InAl3P4 in P3m1 was studied in ML-HSE, where its estimated energy band gap equals 2.2 eV.

Within ML-HSE, Na4Ta2Zn2IrO15 in P1 is found to have an estimated energy band gap of 1.5 eV.